Surrogate-model predictions

ZnS, Hf interstitial [0], zinc-blende by ML-estimated r2SCAN → migration barrier 1.27 eV
3C-SiC, interstitial vanadium diffusion, q = +1 by ML-predicted hybrid DFT (HSE06) → migration barrier 2.87 eV
CaF2, Pt atom at an interstitial site carrying total charge 0, fluorite-type by ML-estimated HSE06 → migration barrier 1.07 eV
Si, N_Si with a neighbouring V_Si in the +2 charge state, diamond-cubic by estimated HSE06 → energy barrier for diffusion (excluding formation) 2.88 eV